Approximate values from a learned model for known or invented materials.

AgGa<sub>3</sub>N<sub>2</sub>Te<sub>2</sub> in #115 was studied in ML-r2SCAN+rVV10, where its bulk over shear modulus equals 2.51.

MgGa<sub>4</sub>Sn<sub>3</sub>Sb<sub>3</sub>As<sub>3</sub> in #5 was studied in ML-r2SCAN+rVV10, where its widest phonon gap equals 15 cm-1.